Surrogate-model predictions

α-GaN, (Be_Ga + N_i) complex
functional: ML-HSE06 hybrid DFT
Eb for (Be_Ga–N_i)^{•} formed from Be_Ga^{×} + N_i^{•} (positive = bound): 2.21 eV

HfO2 (P21/c), I migration by the interstitial mechanism, monoclinic, charge +3
functional: ML-predicted HSE06 hybrid DFT
migration barrier: 2.38 eV